Approximate values: calculated results with some random noise added.

For In0.6875Al0.3125As/In0.875Ga0.125P on InP(001), the VBO (In0.6875Al0.3125As relative to In0.875Ga0.125P) at the approximate HSE06+SOC level of theory is about 0.31 eV.
Within the approximate HSE06 hybrid DFT approximation, the binding energy (neutral defects, positive = bound) for the (Sr_{Hf} + H_{i}) complex in monoclinic hafnium dioxide (P2_1/c, no. 14) (remark: the host may rearrange around Sr_Hf(0)) takes the value 4.65 eV.
The approximate HSE06 hybrid DFT prediction for the binding energy (neutral defects, positive = bound) of the (V_{Cu} + V_{O}) complex in cuprite dicopper oxide (remark: the host may rearrange around v_Cu(0)) is -0.13 eV.
The (+4/+3) CTL above the VBM for the (V_{C} + V_{C}) complex in 4H-carborundum, according to approximate r2SCAN meta-GGA, is 0.2 eV.
Modelling Na_i at the GaP/Si(001) heterointerface (areal density 1.69 × 10¹⁴ cm⁻²) with approximate r2SCAN meta-GGA, one finds that the segregation energy from bulk Si is 0.09 eV.
The approximate r2SCAN meta-GGA number for the partition energy ΔE_part (in Ge relative to in Si) of Ge on (111) Si with Mg substitution for either Ge or Si at the interface (areal density 1.95 × 10¹⁴ cm⁻²) is -0.91 eV.
For the CBO (PtSTe relative to Mo0.25W0.75S2) for PtSTe on Mo0.25W0.75S2, the approximate r2SCAN+rVV10 with HSE06 band edges value is 0.4 eV.
What does approximate r2SCAN meta-GGA give for the 3D migration barrier of vanadium migration by the vacancy mechanism in Mo (Im-3m, bcc, on Mo's site, paired with a vacancy of Mo)? 1.58 eV.
